formula & method & remark & work of separation [J/m²] \\
\hline
hexagonal Cd(0001) on rhombohedral BiAlO₃(112̄0) & ML-r2SCAN+rVV10 & this method failed a lab check & 0.76 \\